# A fitted model's guesses for known or invented materials

We ran ML-r2SCAN+rVV10 on amorphous Zn73W14In13 oxide (remark: a learned potential made the glass) and found that its density is 6.2 g/cm³.
When amorphous W49B46Fe5 is calculated with ML-DFT-r2SCAN (remark: a learned potential made the glass), the density is 14.6 g/cm³.
We ran ML-r2SCAN+rVV10 on amorphous Ga–Ge–Sb–Se (17 at.% Ga, 50 at.% Ge, 21 at.% Sb and 12 at.% Se) (remark: a learned potential made the glass) and found that its density is 5.4 g/cm³.
When amorphous GaSnAlOx (Ga:Sn:Al = 69:22:9) is calculated with ML-r2SCAN+rVV10 (remark: a learned potential made the glass), the density is 5.5 g/cm³.
We ran ML-r2SCAN+rVV10 on amorphous Bi-La-Y-O-N (cation ratio Bi:La:Y = 86:9:5, N/(N+O) = 0.22) (remark: a learned potential made the glass) and found that its density is 7.8 g/cm³.
When amorphous SiBKOx (Si:B:K = 68:28:4) is calculated with ML-r2SCAN+rVV10 (remark: a learned potential made the glass), the density is 2.1 g/cm³.
We ran ML-r2SCAN+rVV10 on amorphous NbBOx (Nb:B = 66:34) (remark: a learned potential made the glass) and found that its density is 3.6 g/cm³.
We ran ML-r2SCAN+rVV10 on amorphous silicon aluminum phosphorus oxide (Al/(Si+Al+P) = 0.14, P/(Si+Al+P) = 0.03) (remark: a learned potential made the glass) and found that its density is 2.3 g/cm³.
When amorphous Al–W–Si–N (47 at.% Al, 9 at.% W, 7 at.% Si and 37 at.% N) is calculated with ML-DFT-r2SCAN (remark: a learned potential made the glass), the density is 4.3 g/cm³.
We ran ML-r2SCAN+rVV10 on amorphous Ge19Te36Se45 (remark: a learned potential made the glass) and found that its density is 4.8 g/cm³.
We ran ML-r2SCAN+rVV10 on amorphous La-B-Sr-O-N (cation ratio La:B:Sr = 86:8:6, N/(N+O) = 0.59) (remark: a learned potential made the glass) and found that its density is 5.9 g/cm³.
We ran ML-r2SCAN+rVV10 on amorphous ZnHfGeSiOx (Zn:Hf:Ge:Si = 38:27:24:11) (remark: a learned potential made the glass) and found that its density is 6.1 g/cm³.
We ran ML-DFT-r2SCAN on amorphous Cu63Sr27P10 (remark: a learned potential made the glass) and found that its density is 5.5 g/cm³.
We ran ML-r2SCAN+rVV10 on amorphous YHfAlLaOx (Y:Hf:Al:La = 35:35:18:12) (remark: a learned potential made the glass) and found that its density is 6.6 g/cm³.
We ran ML-DFT-r2SCAN on amorphous Co–Ta–Fe–Hf (46 at.% Co, 25 at.% Ta, 23 at.% Fe and 6 at.% Hf) (remark: a learned potential made the glass) and found that its density is 12.0 g/cm³.
When amorphous Fe–Si–P (43 at.% Fe, 23 at.% Si and 34 at.% P) is calculated with ML-DFT-r2SCAN (remark: a learned potential made the glass), the density is 5.6 g/cm³.